# A fitted model's guesses for materials that may not exist (not calculations)

| crystal | space group | system | theory | remark | result |
|---|---|---|---|---|---|
| monoclinic Pd2Au10Sn3 | Cm | (31-1) slab | an ML model of the study of adsorption in HSE06 (starting from r²SCAN's structures) | - | Ead of N using HSE06 1.97 eV |
| hexagonal TaCoGa | P-62m | (10-11) slab | ML-r2SCAN | - | surface energy σ 2.52 J/m2 |
| monoclinic Mg2HgO3 | Cc | O_{Hg} | ML-HSE06 | further charges may be stable | trap level Et − Ev (1+/0) 0.96 eV |
| rhombohedral Ba3As2O8(01-15) grown on orthorhombic MgB7(001) | - | - | ML-r²SCAN+rVV10 with HSE06 band edges | - | valence-band offset (Ba3As2O8 minus MgB7) -3.66 eV |
| amorphous Mg42Sb21S37 | - | - | ML-r²SCAN with HSE06's shift | a learned potential made the glass; this method failed a lab check | predicted optical gap E_opt from Tauc extrapolation 1.75 eV |
| tetragonal Na8N2Se | I4_1md | N_{Se} | ML-HSE06 | further charges may be stable | trap level Et − Ev (0/1-) 1.26 eV |
| Ge(110) with an IrSi overlayer | - | - | ML-r²SCAN with HSE06 band edges | this method failed a lab check | φBn 0.62 eV |
| cubic NdSb(100)/monoclinic Li3TaO4(001) stack | - | - | ML-r²SCAN+rVV10 with HSE06 band edges | this method failed a lab check; 4f levels left out | φBn 1.73 eV |
| Nb3Mg on an a-SiO2 substrate | - | - | ML-r2SCAN | a learned potential made the glass | ideal work of separation with unrelaxed surfaces 1.55 J/m2 |
| Re solute in W at 900 K | - | - | ML-r2SCAN | - | free energy of solute segregation to grain boundaries -0.53 eV |
| monoclinic Mg3Sc3InTe2Se7 | P2 | (150) slab, from the bulk band edges | ML-HSE06 | - | ionization potential (IP) 5.85 eV |
| Ti19.4La9.5Nb5.1O65.9 glass | - | - | ML-r²SCAN+rVV10 | a learned potential made the glass | modulus of elasticity in tension 101 GPa |
| monoclinic Li2GdSiN3 | P2_1/m | (210) slab | ML-r²SCAN+rVV10 | - | surface energy σ 1.33 J/m2 |
| orthorhombic LaGe3N5 | Pna2_1 | - | ML-DD-r²SCANH with spin-orbit coupling | - | predicted Eg 4.30 eV |
| tetragonal ordered Ga0.75Al0.25P | I-42m | - | ML-DD-r²SCANH with spin-orbit coupling | - | predicted Eg 2.38 eV |
| rhombohedral Ba2AcNbO6 | R-3 | (11-20) slab | ML-r2SCAN | - | ionization potential (IP) 5.26 eV |
| orthorhombic Hg4ZnAs2I4 | Pnma | - | ML-r²SCAN+rVV10 | - | B0 23.2 GPa |
| amorphous Si66Sc31Ta3 oxide | - | - | ML-r²SCAN with HSE06's shift | a learned potential made the glass; this method failed a lab check | predicted optical gap E_opt from Tauc extrapolation 6.01 eV |
| monoclinic ScTaO4 | P2/c | (010) slab | ML-r2SCAN | - | ionization potential (IP) 7.37 eV |
| triclinic SrCu4O3 | P-1 | - | ML-HSE06 | - | predicted Eg 2.20 eV |
| In26.4Sn10.2Ti1.1O62.3 glass | - | - | ML-r2SCAN | a learned potential made the glass | static dielectric constant 16.2 |
| monoclinic Tl5PbSi3 | P2_1/m | - | ML-r2SCAN | - | plasma energy ħω_p 3.06 eV |
| hexagonal TaSb | P-6m2 | neutral v_{Ta}, Ta-rich limit | ML-r2SCAN | - | formation energy E_f 1.96 eV |
| monoclinic RbLi2(OH)3 | P2_1/m | - | ML-r2SCAN | - | mean κ_lat at 300 K with no phonon–isotope scattering (r2SCAN phonon BTE) 1.88 W/m-K |
| amorphous Si83Ti17 oxide | - | - | ML-r2SCAN | a learned potential made the glass | formation energy per atom -2.94 eV atom⁻¹ |
| Cs3GdSc2O6 | Cc | interstitial H | an ML model of the study of a defect (r²SCAN, against HSE06's band edges) | further charges may be stable | mid-gap defect formation energy in the most favourable chemical-potential limit 0.59 eV |
| AgNbO3/LaScO3 heterostructure, (001) orientation, at the in-plane lattice constant of K0.5Ag0.5Ta0.75Sb0.25O3 | - | - | an ML model of a dielectric-dependent hybrid + spin-orbit coupling | this method failed a lab check | valence-band offset (AgNbO3 minus LaScO3) 0.80 eV |
| orthorhombic Sc6Co2Mg | Immm | (110) slab | ML-r2SCAN | - | surface energy σ 1.27 J/m2 |
| orthorhombic V2B3(010) on a cubic BaF2(111) substrate, lattice match 2 | - | - | ML-r²SCAN+rVV10 | this method failed a lab check | W_sep 0.92 J/m2 |
| SiGe(001) with a CuS2 overlayer | - | - | ML-r2SCAN | - | interfacial energy γ -0.22 J/m2 |
| CdS(000-1) with a NiSb2 overlayer | - | - | ML-r²SCAN with HSE06 band edges | this method failed a lab check | φBn 0.64 eV |
| zirconium-tellurium-selenium glass (22 at.% Zr, 15 at.% Te and 63 at.% Se) | - | - | ML-r²SCAN+rVV10 | a learned potential made the glass | formation energy per atom -0.74 eV atom⁻¹ |